Estimates from a network trained on simulations for known or invented materials (not calculations)

With ML-DFT (r2SCAN), we obtain for MgSrSiO₄ (Immm) an effective mass of electrons of 0.46 m_e.
With ML-DFT (r2SCAN), we obtain for Zr6NbZn3CNO6 (Amm2) a compression modulus of 184 GPa.